These calculated values have been blurred a little, so none is exact

wurtzite ZnO (P63mc), extra Zn atom between lattice sites paired with substitutional Na on the Zn site at nearest-neighbour distance; approximate HSE06 (remark: Na_Zn–Zn_i(+1) has rearranged away from the named sites; a level of Na_Zn may be missing); stabilization energy of the pair in Na_Zn(-1) + Zn_i(+2) → Na_Zn–Zn_i(+1): 2.6 eV
bulk 2H-WS2, molybdenum at a tungsten site beside chlorine substituting for sulfur; approximate HSE06; binding energy (positive if they attract) (Fermi level at the conduction band's bottom): 0.39 eV
Hf0.5Zr0.5O2 in hafnia's polar orthorhombic form, with Hf and Zr in alternate (001) planes, single Ti atom replacing Hf paired with substitutional Ga on the Hf site at nearest-neighbour distance; approximate HSE06; binding energy for Ga_Hf(-1) + Ti_Hf(0) → Ga_Hf–Ti_Hf(-1): 0.39 eV
3C-GaP, nearest-neighbour configuration of S substituting for P and an empty Ga lattice site; approximate HSE06 (remark: v_Ga can rearrange into a lower defect); E_B (neutral): 2.64 eV
wurtzite GaN (P63mc), B on Ga's site next to Be on Ga's site; approximate HSE06; fixed-charge binding energy (q = 0): 0.53 eV
monoclinic HfO2, N-on-O substitution paired with one Y atom in place of a host Hf atom at nearest-neighbour distance; approximate HSE06; neutral-state association energy: 1.14 eV
α-quartz SiO2, S_O-V_O pair; approximate HSE06 (remark: S_O–v_O(-2) has rearranged away from the named sites; the host may rearrange around S_O–v_O(-2)); binding energy (positive if they attract) (S_O(0) + v_O(-1) + e⁻ → S_O–v_O(-2)): 0.67 eV
InGaZnO4 (P2/m), Hf at an In site next to Li in place of one Zn atom, an ordered alloy; approximate HSE06; binding energy for Hf_In(+1) + Li_Zn(+1) → Hf_In–Li_Zn(+2): 0.05 eV
BN (F-43m), complex of C replacing a B atom and a B vacancy; approximate HSE06; binding energy (positive if they attract) (C_B(+1) + v_B(-2) → C_B–v_B(-1)): 1.63 eV
α-Al2O3, Cl substituting for O adjacent to an empty O lattice site; approximate HSE06 (remark: the host may rearrange around Cl_O–v_O(-2); a lower state of Cl_O–v_O(-2) may be missing; the host may rearrange around Cl_O(-1)); association energy for Cl_O(-1) + v_O(-1) → Cl_O–v_O(-2): 2.45 eV
beta-Ga2O3 (C2/m), complex of F in place of one O atom and S on the O site; approximate HSE06; binding energy in the neutral charge state: -0.18 eV
C-type Sc2O3, Zr_Sc substitutional defect and a single Zr atom replacing Sc side by side; approximate HSE06; binding energy of the pair in charge state -2: -0.19 eV
bixbyite In2O3, C_O-Ge_In pair; approximate HSE06; stabilization energy of the pair in C_O(+2) + Ge_In(+1) → C_O–Ge_In(+3): 0.67 eV
cubic CdTe, P on Te's site next to P on Te's site; approximate HSE06; binding energy of the -2 complex: -0.28 eV
zinc-blende BAs, complex of Si in place of one B atom and a vacant B site; approximate HSE06; binding energy associated with Si_B(+1) + v_B(0) → Si_B–v_B(+1): -0.2 eV
4H-SiC, nearest-neighbor pair of a fluorine atom at an interstitial site and gallium on the silicon site; approximate HSE06; E_B (neutral): 2.58 eV
bulk 2H-MoS2, W on Mo's site next to interstitial H; approximate HSE06; pair binding energy for a Fermi level at the valence band's top: 0.12 eV
hafnon, HfSiO4, complex of substitutional B on the Si sublattice and Ti replacing a Hf atom; approximate HSE06; reaction energy gain for B_Si(-1) + Ti_Hf(-1) → B_Si–Ti_Hf(-2): -0.25 eV
silicon, nearest-neighbour pair of Sn occupying one Si site and one Bi atom in place of a host Si atom; approximate HSE06; binding energy (Fermi level at the valence band's top): -0.07 eV
cuprite Cu2O, nearest-neighbor pair of an extra, interstitial H atom and substitutional Na on the Cu sublattice; approximate HSE06; energy released by the reaction Na_Cu(0) + H_i(0) → Na_Cu–H_i(0): -0.17 eV
zinc-blende AlAs, nearest-neighbor pair of a H_i interstitial and a vacancy on the aluminum site; approximate HSE06 (remark: v_Al–H_i can rearrange into a lower defect; v_Al can rearrange into a lower defect); stabilization energy of the pair in v_Al(-2) + H_i(+1) → v_Al–H_i(-1): 2.2 eV
cubic Y2O3 (Ia-3), vacant O site beside Si on the Y site; approximate HSE06; binding energy (positive if they attract) (Si_Y(+1) + v_O(0) → Si_Y–v_O(+1)): 0.98 eV
rock-salt MgO, complex of a single Ti atom replacing Mg and Na substituting for Mg at nearest-neighbour separation; approximate HSE06; energy lowering upon pairing, Na_Mg(-1) + Ti_Mg(+1) → Na_Mg–Ti_Mg(0): 0.56 eV
2H-WSe2 (P63/mmc), nearest-neighbour configuration of substitutional Cl on the Se site and an empty Se lattice site; approximate HSE06; Fermi-level-dependent binding energy at the valence band's top: 0.27 eV